# Approximate values from a learned model (not calculations)

Calculations on amorphous Si0.71Al0.29O0.8N0.71 with ML-r2SCAN (remark: a learned potential made the glass) yield a low-frequency dielectric constant of 7.3.

With ML-r2SCAN, we obtain for tetragonal La3HfRu4 [P4/mmm] a B0 of 114 GPa.

With ML-HSE06+SOC, we obtain for GaAs0.875P0.125/Al0.875Ga0.125As on Ge(110) (remark: this method failed a lab check) a conduction band discontinuity ΔEc (positive if higher in Al0.875Ga0.125As) of 0.1 eV.

Calculations on amorphous SiO2-MgO-Ta2O5-Al2O3 (molar ratio 55.3:27.1:12.4:5.3) with ML-r2SCAN with HSE06's shift (remark: a learned potential made the glass; this method failed a lab check) yield a predicted optical gap E_opt from Tauc extrapolation of 5.3 eV.